Estimated by a model fitted to DFT

ML-r²SCAN+rVV10 predicts that a fcc Rh(111)/orthorhombic Sc$_{2}$S$_{3}$(001) junction (remark: this method failed a lab check: work of separation) has an ideal work of separation (W$_{sep}$) of 1.8 J m⁻².
ML-r²SCAN+rVV10 gives a cubic LuMg(110)/L12 NbIr$_{3}$(100) junction an ideal work of separation (W$_{sep}$) of 4.8 J m⁻².
ML-r²SCAN+rVV10 predicts that Al(001) on Cu2O(111) (cuprite structure) (remark: this method failed a lab check: a work of adhesion's change between two substrates) has a separation work of 2.3 J m⁻².
ML-r²SCAN+rVV10 gives a B2 YAg(111)/tetragonal Ni$_{3}$P(110) junction an ideal work of separation (W$_{sep}$) of 2.7 J m⁻².
ML-r²SCAN+rVV10 predicts that Tl2PtCl6(111) covered by Sr2NI(0001) has an ideal work of separation (W$_{sep}$) of 0.2 J m⁻².
ML-r²SCAN+rVV10 gives Fm-3m Li2Te(110) on Fm-3m SrSe(100) an ideal work of separation (W$_{sep}$) of 0.6 J m⁻².
ML-r²SCAN+rVV10 predicts that a rhombohedral ScBO$_{3}$(10-14)/tetragonal TeO$_{2}$(100) junction has an ideal work of separation (W$_{sep}$) of 0.7 J m⁻².
ML-r²SCAN+rVV10 gives AlAs(110) covered by K2PtCl6(110) an ideal work of separation (W$_{sep}$) of 0.5 J m⁻².
ML-r²SCAN+rVV10 predicts that a cubic PtAl(100)/C15 YNi$_{2}$(100) junction has an ideal work of separation (W$_{sep}$) of 3.6 J m⁻².
ML-r²SCAN+rVV10 predicts that Fm-3m Cu(100) on Amm2 KNbO3(100) (remark: this method failed a lab check: work of separation) has an ideal work of separation (W$_{sep}$) of 0.4 J m⁻².
ML-r²SCAN+rVV10 predicts that an orthorhombic BaAu$_{2}$P$_{4}$(001)/rock-salt KF(100) junction has an ideal work of separation (W$_{sep}$) of 0.2 J m⁻².
ML-r²SCAN+rVV10 predicts that Cmcm HfGe2(001) on P63/mcm Ti5Si3(10-10) has an ideal work of separation (W$_{sep}$) of 3.7 J m⁻².
ML-r²SCAN+rVV10 predicts that Ir(111) on Mg-ended KMgF3(001) (cubic perovskite structure) (remark: this method failed a lab check: a work of adhesion's change between two substrates) has a separation work of 0.6 J m⁻².
ML-r²SCAN+rVV10 predicts that a C15 YPt$_{2}$(111)/fluorite-type PrH$_{2}$(111) junction has an ideal work of separation (W$_{sep}$) of 2.5 J m⁻².
ML-r²SCAN+rVV10 gives an orthorhombic W$_{2}$C(010)/orthorhombic GdAlO$_{3}$(110) junction (remark: this method failed a lab check: work of separation) an ideal work of separation (W$_{sep}$) of 2.6 J m⁻².
ML-r²SCAN+rVV10 gives a hexagonal Be(10-11)/hexagonal SrAgP(10-10) junction (remark: this method failed a lab check: work of separation) an ideal work of separation (W$_{sep}$) of 1.1 J m⁻².
ML-r²SCAN+rVV10 predicts that an orthorhombic Ti$_{6}$Ge$_{5}$(110)/C15 YPt$_{2}$(111) junction has an ideal work of separation (W$_{sep}$) of 3.7 J m⁻².
ML-r²SCAN+rVV10 gives a tetragonal CuGaS$_{2}$(110)/cubic ScPtSb(110) junction an ideal work of separation (W$_{sep}$) of 1.3 J m⁻².
ML-r²SCAN+rVV10 predicts that a cubic MgAu(110)/fcc Cu(111) junction has an ideal work of separation (W$_{sep}$) of 2.5 J m⁻².
ML-r²SCAN+rVV10 gives a cubic CoSi$_{2}$(110)/cubic CaS(100) junction (remark: this method failed a lab check: work of separation) an ideal work of separation (W$_{sep}$) of 0.7 J m⁻².
ML-r²SCAN+rVV10 predicts that a tetragonal NiF$_{2}$(110)/cubic AlP(110) junction has an ideal work of separation (W$_{sep}$) of 1.2 J m⁻².
ML-r²SCAN+rVV10 gives Cu2ZnGeS4(001) covered by HfSi(210) (remark: this method failed a lab check: work of separation) an ideal work of separation (W$_{sep}$) of 1.5 J m⁻².
ML-r²SCAN+rVV10 gives a hcp Lu(0001)/orthorhombic Pt$_{2}$Ge$_{3}$(100) junction an ideal work of separation (W$_{sep}$) of 3.9 J m⁻².
ML-r²SCAN+rVV10 predicts that a hexagonal MoC(10-10)/orthorhombic NbB(111) junction has an ideal work of separation (W$_{sep}$) of 5.1 J m⁻².
ML-r²SCAN+rVV10 predicts that Fm-3m Au(111) on Pm-3m MgPd(110) has an ideal work of separation (W$_{sep}$) of 2.7 J m⁻².
ML-r²SCAN+rVV10 gives a monoclinic TiO(20-1)/cubic CaS(100) junction (remark: this method failed a lab check: work of separation) an ideal work of separation (W$_{sep}$) of 0.7 J m⁻².
ML-r²SCAN+rVV10 gives a rhombohedral PdCoO$_{2}$(0001)/rhombohedral Ti$_{2}$O$_{3}$(0001) junction an ideal work of separation (W$_{sep}$) of 4.8 J m⁻².
ML-r²SCAN+rVV10 predicts that a rutile RuO$_{2}$(100)/L12 NbIr$_{3}$(110) junction has an ideal work of separation (W$_{sep}$) of 3.5 J m⁻².
ML-r²SCAN+rVV10 predicts that the interface between Tl(0001) and HfSi(111) (remark: this method has passed no lab check, and failed one on pairs that react) has a separation work of 1.4 J m⁻².
ML-r²SCAN+rVV10 predicts that a cubic LaSn$_{3}$(100)/hexagonal WC(10-10) junction has an ideal work of separation (W$_{sep}$) of 2.6 J m⁻².
ML-r²SCAN+rVV10 gives Re(0001) on TiN(001) (rock salt structure) (remark: this method has passed no lab check, and failed one on pairs that react) a separation work of 2.4 J m⁻².
ML-r²SCAN+rVV10 gives the interface between Co(0001) and TiAl-terminated Ti$_{3}$AlC(001) (remark: this method has passed no lab check, and failed one on pairs that react) a separation work of 3.7 J m⁻².